Crystal  Method  Remark  Estimated bandgap without tail states [eV]
a-Sb23Si13Se64  ML-r2SCAN+D3  a learned potential made the glass  1.79